Machine-learning estimates, not calculations

crystal	symmetry	case	method	E_bind for Li_Hf′′ + Cu_i^•• → (Li_Hf-Cu_i)^× (positive = bound) [eV]
monoclinic HfO2	P21/c	Li on Hf's site next to interstitial Cu	ML-estimated HSE06 hybrid DFT	2.95